a NbN(10-12) [P-6m2]/Ca2ZnN2(001) [I4/mmm] stack, coincidence cell 3 was studied in ML-r2SCAN+rVV10 with HSE06 band edges (remark: this method failed a lab check), where its n-type Schottky barrier height equals 0.45 eV.

Within ML-r2SCAN, CaSe (110) in No. 225 is found to have an ionization potential (IP) of 4.88 eV.

Within ML-r2SCAN, crystalline BiRu/Al2O3 (remark: a learned potential made the glass; this method failed a lab check) is found to have a Φ_m,eff of 4.29 eV.

a-Ge–As–Sb–Se (45 at.% Ge, 13 at.% As, 10 at.% Sb and 32 at.% Se) was studied in ML-r2SCAN+rVV10 (remark: a learned potential made the glass), where its mass per unit volume equals 5.02 g/cm^3.